{"compound": "ordered Cs1.5K0.5BF6", "space_group": "No. 12", "method": "ML-r2SCAN+U", "estimated energy band gap [eV]": 2.4}
{"compound": "Y6RhAlSb", "space_group": "P-6", "system": "(21-30) surface", "method": "ML-r2SCAN meta-GGA", "surface energy per unit area [J/m²]": 1.1}
{"compound": "NbP(001)/cubic HfO2(110) interface", "method": "ML-r2SCAN+rVV10", "remark": "this method failed a lab check", "work of separation W_sep [J/m²]": 2.4}
{"compound": "Fr2LiBr2F", "space_group": "No. 11", "method": "ML-r2SCAN0", "formation energy from the elements [eV atom⁻¹]": -2.3}
{"compound": "monolayer PbI2 on ZrSiTe", "method": "ML-r2SCAN+rVV10", "unrelaxed W_sep [J/m²]": 0.2}
{"compound": "Li2PuN2", "space_group": "No. 164", "method": "ML-r2SCAN meta-GGA", "bulk elastic modulus [GPa]": 109}
{"compound": "VSF3", "space_group": "No. 8", "method": "ML-r2SCAN+rVV10", "remark": "without LO-TO splitting", "maximum zone-center phonon frequency (no LO-TO splitting) [cm^-1]": 703}
{"compound": "sodium monouranate", "space_group": "No. 62", "method": "ML-r2SCAN meta-GGA", "remark": "without LO-TO splitting", "maximum zone-center phonon frequency (no LO-TO splitting) [cm^-1]": 775}